Machine-learning estimates, not calculations

At the ML-estimated HSE06 level, B on C's site next to O on Si's site in 3C-SiC (remark: shallow levels aren't counted) shows a distance of the 0/-1 level below the conduction band of 0.29 eV.

At the ML-HSE06 level, a fluorine atom at an interstitial site beside a hafnium atom occupying a gallium site in wurtzite GaN (remark: shallow levels aren't counted) shows a +2/+1 transition level relative to the CBM (downward) of 2.99 eV.